Surrogate-model predictions for materials that may not exist (not simulated directly)

| compound | theory | remark | result |
|---|---|---|---|
| LaH2/Si(110) Schottky junction | ML-r²SCAN with HSE06 band edges | this method failed a lab check | n-type Schottky barrier 0.33 eV |
| BiTe2 in bilayer form | ML-r²SCAN+rVV10 | this method failed a lab check | work of separation W_sep 0.355 J/m^2 |